Surrogate-model predictions

film of ε-GaSe(0001) on hexagonal LiO(0001) by ML-estimated r²SCAN+rVV10 -> ideal work of separation (W_sep) 0.35 J m-2
R-3c Al2O3(0001) on R3m KNO3(11-20) by ML-estimated r²SCAN+rVV10 -> ideal work of separation (W_sep) 1.04 J m-2
film of rhombohedral RbTmS2(10-11) on orthorhombic PbBr2(101) by ML-estimated r²SCAN+rVV10 -> ideal work of separation (W_sep) 0.56 J m-2
Im-3m Ta(100) on P42/mnm TiO2(100) by ML-estimated r²SCAN+rVV10 (remark: this method failed a lab check: work of separation) -> ideal work of separation (W_sep) 2.49 J m-2
film of rock-salt NdS(100) on TaN(10-10) (P-6m2) by ML-estimated r²SCAN+rVV10 -> ideal work of separation (W_sep) 1.83 J m-2
film of monoclinic Pt3Si(10-1) on monoclinic ZrSe3(101) by ML-estimated r²SCAN+rVV10 (remark: this method failed a lab check: work of separation) -> ideal work of separation (W_sep) 1.09 J m-2
film of D03 Fe3Al(100) on bcc V(100) by ML-estimated r²SCAN+rVV10 -> ideal work of separation (W_sep) 6.09 J m-2
P4/mmm FePt(100) on Fm-3m GeTe(111) by ML-estimated r²SCAN+rVV10 (remark: this method failed a lab check: work of separation) -> ideal work of separation (W_sep) 2.44 J m-2
P6322 Ni3N(0001) on P6/mmm ThIr5(0001) by ML-estimated r²SCAN+rVV10 -> ideal work of separation (W_sep) 4.99 J m-2
film of tetragonal CuGaS2(110) on cubic HfO2(111) by ML-estimated r²SCAN+rVV10 -> ideal work of separation (W_sep) 0.7 J m-2
film of trigonal HfTe2(0001) on orthorhombic BaSiO3(001) by ML-estimated r²SCAN+rVV10 (remark: this method failed a lab check: work of separation) -> ideal work of separation (W_sep) 0.31 J m-2
film of perovskite LaLuO3(100) on ilmenite-type CaSnO3(10-14) by ML-estimated r²SCAN+rVV10 -> ideal work of separation (W_sep) 2.06 J m-2
film of CsCl-type NdZn(111) on bcc Cs(100) by ML-estimated r²SCAN+rVV10 -> ideal work of separation (W_sep) 0.71 J m-2
P4/mmm CoPt(101) on P63mc InN(0001)A by ML-estimated r²SCAN+rVV10 (remark: this method failed a lab check: work of separation) -> ideal work of separation (W_sep) 2.68 J m-2
film of rhombohedral B13C2(0001) on C15 ZrW2(111) by ML-estimated r²SCAN+rVV10 -> ideal work of separation (W_sep) 6.2 J m-2
Fm-3m Ir(111) on Pnma TiSi(210) by ML-estimated r²SCAN+rVV10 -> ideal work of separation (W_sep) 4.8 J m-2